Surrogate-model predictions

| formula | space group | case | theory | remark | result |
|---|---|---|---|---|---|
| tetragonal GeO2 (germanium(IV) oxide) | P42/mnm | interstitial vanadium diffusion, rutile, net charge +4 | ML-predicted HSE06 | - | migration barrier 0.92 eV |
| crystalline InGaZnO4, with Ga and Zn ordered in rows | - | Be occupying one Ga site directly beside a single Mg atom replacing In | ML-estimated HSE06 | - | pair binding energy at total charge +1 0.4 eV |
| monoclinic ZrO2 | P21/c | substitutional Al on the Zr sublattice next to a Sb_Zr substitution | ML-estimated HSE06 | - | charge-neutral pair binding energy 3.35 eV |
| monoclinic HfO2 | P21/c | one Sc atom in place of a host Hf atom paired with Si substituting for Hf at nearest-neighbour distance | ML-HSE06 | - | binding energy of the pair in charge state +1 0.48 eV |
| α-Al2O3 | - | Na at an interstitial site immediately neighbouring the Cu_i defect | ML-predicted HSE06 | - | stabilization energy of the pair in Cu_i(-1) + Na_i(-1) → Cu_i–Na_i(-2) 0.77 eV |
| ZnO | P63mc | vacancy-mediated Ni diffusion, wurtzite, on Zn's site, paired with a vacancy of Zn, charge -1 | ML-predicted r2SCAN | - | hopping barrier for long-range diffusion 1.41 eV |
| α-quartz SiO2 | - | extra, interstitial oxygen atom beside phosphorus substituting for oxygen | surrogate HSE06 | - | reaction energy gain for P_O(+2) + O_i(+1) → P_O–O_i(+3) 5.05 eV |
| wurtzite AlN | P63mc | complex of a K atom occupying an Al site and Ta in place of one Al atom | ML-estimated HSE06 | shallow levels aren't counted | ε(+1/0) − E_V 1.16 eV |
| WSe2 | - | interstitial P in charge state -1, bulk 2H | surrogate HSE06 | - | diffusion barrier 1.09 eV |
| zinc-blende ZnSe | - | Co_int in the +2 charge state | estimated HSE06 | - | migration barrier 0.42 eV |
| zinc-blende GaP | - | N_int(-1) | estimated r2SCAN | - | migration energy 1.45 eV |
| zinc-blende CdTe | - | W on the Cd site beside a Be atom occupying a Cd site | ML-predicted HSE06 | shallow levels aren't counted | (+1/0) level measured from the valence band maximum 1.03 eV |
| zinc-blende InP | - | Mo on the In sublattice immediately neighbouring the Mg-on-In substitution | ML-HSE06 | shallow levels aren't counted | transition level below conduction band (+1/0) 0.6 eV |
| h-BN | P63/mmc | complex of a B interstitial and a Ni interstitial | ML-predicted HSE06 | - | binding energy (positive if they attract) (B_i(-2) + Ni_i(0) → B_i–Ni_i(-2)) 2.21 eV |
| hafnon, HfSiO4 | - | Ag on the Si sublattice and Ag at a site normally held by Si side by side | ML-HSE06 | shallow levels aren't counted | location of ε(-3/-4) above the valence band edge 2.79 eV |
| wurtzite GaN | - | Hf substituting for Ga and one Mo atom in place of a host Ga atom side by side | ML-predicted HSE06 | - | fixed-charge binding energy (q = 0) 0.34 eV |
| hexagonal La2O3 | P-3m1 | H_i defect with Zn on the La sublattice as its nearest neighbour | ML-predicted HSE06 | shallow levels aren't counted | 0/-2 level, VBM-referenced 3.59 eV |
| rhombohedral LaAlO3 | R-3c | Mo occupying one Al site in the first coordination shell of a single Mg atom replacing Al | ML-estimated HSE06 | - | complex binding energy for total charge -1 0.09 eV |
| beta-Ga2O3 | C2/m | Mo at a site normally held by Ga next to B occupying one Ga site | ML-HSE06 | - | binding energy for B_Ga(0) + Mo_Ga(+2) → B_Ga–Mo_Ga(+2) 0.27 eV |
| 4H-SiC | P63mc | S at a C site paired with a Be interstitial | ML-HSE06 | - | binding energy for S_C(0) + Be_i(0) → S_C–Be_i(0) 0.77 eV |
| cubic diamond (C) | - | S_C-Cu_i complex | surrogate HSE06 | shallow levels aren't counted | thermodynamic charge transition level (+2/+1) from the valence band 0.74 eV |
| C-type Y2O3 | - | complex of Cd on the Y site and Mn replacing an Y atom | ML-estimated HSE06 | - | energy released by the reaction Cd_Y(-1) + Mn_Y(0) → Cd_Y–Mn_Y(-1) 0.34 eV |
| bixbyite Sc2O3 | - | Cu_i-Li_i complex | ML-estimated HSE06 | - | binding energy, neutral complex from neutral partners 1.34 eV |
| Ge | Fd-3m | Mn interstitial [0], diamond-cubic | surrogate r2SCAN | - | kinetic barrier to long-range diffusion 0.37 eV |
| bulk 2H-WS2 | - | complex of As on the S site and a Si atom occupying a W site | estimated HSE06 | - | binding energy (positive if they attract) (As_S(-1) + Si_W(0) → As_S–Si_W(-1)) 0.32 eV |
| bixbyite In2O3 | Ia-3 | first-neighbour pair formed by a single Ge atom replacing In and interstitial C | ML-estimated HSE06 | - | neutral binding energy 0.96 eV |
| Si3N4 | P63/m | Ga in interstitial configuration with charge -1, β-phase | ML-r2SCAN | - | diffusion barrier 0.22 eV |
| rock-salt MgO | - | V_O-Cu_i complex | ML-predicted HSE06 | - | binding energy (positive if they attract) (Fermi level at mid-gap) 1.25 eV |
| ceria (CeO2) | Fm-3m | nearest-neighbour pair of Co at an interstitial site and substitutional La on the Ce site | ML-estimated HSE06 | - | energy lowering upon pairing, La_Ce(-1) + Co_i(+3) → La_Ce–Co_i(+2) 0.85 eV |
| zinc-blende ZnS | - | Cl_S-Ge_Zn pair | ML-estimated HSE06 | shallow levels aren't counted | +1/-1 charge-state transition energy above the VBM 3.34 eV |